# Surrogate-model predictions for real and hypothetical materials

compound; space group; method; remark; estimated electronic band gap Eg with SOC included [eV]
Ta8Sr20O39; C2, No. 5; ML-r2SCAN; -; 0.46
Mo2CuTmO8; P2/c, No. 13; ML-r2SCAN; 4f levels left out; 0.75
Np3NaCs2Fr2O12; C2/m, No. 12; ML-HSE06; -; 2.46
HfSnBi2; R-3m; ML-r2SCAN; -; 0.00
NaFe2PaO8; I-4m2; ML-r2SCAN; -; 0.35
Ir2RuCa4; C2/m, No. 12; ML-r2SCAN; -; 0.00
Pt3Ir2Sr8; C2/m, No. 12; ML-r2SCAN; -; 0.00
Cs2MoO7Se; P21, No. 4; ML-GW (G₀W₀@r²SCAN); -; 6.34
MoMn2Cl8; C2/m, No. 12; ML-HSE06; -; 1.69
Al2BeMg3Hf6O19; P1, No. 1; ML-HSE06; -; 6.22
SrPtO3; C2/m; ML-HSE06; -; 3.29
Co4Sc4YSi2; I-42m, No. 121; ML-r2SCAN; -; 0.00
HfSi6In5; Cmmm; ML-r2SCAN; -; 0.00
BaSrGaTaO6; F-43m; ML-PBE0; -; 6.28
HfV3Cu2S8; Pmna, No. 53; ML-r2SCAN; -; 0.00
Ga4SrO8; R-3m, No. 166; ML-r²SCAN+U+rVV10; -; 1.44
TiLa6Fr3C2F17; P21/c, No. 14; ML-HSE06; -; 2.74
Hf2EuCdO6; Cmmm, No. 65; ML-r2SCAN; -; 0.00
In3Cl2O3F; Pmc21; ML-HSE06; -; 3.30
ZrLiTe3; C2/m, No. 12; ML-HSE06; -; 0.40
Ag2CdAm2Po4Se; P21, No. 4; ML-HSE06+D3; -; 0.20
Sn2Zr3Ti; Cmmm, No. 65; ML-r2SCAN; -; 0.00
SnAg3La2S6; C2/m, No. 12; ML-r2SCAN; -; 0.01
RhRu6Zn4VTa2; P-3m1, No. 164; ML-r2SCAN; -; 0.00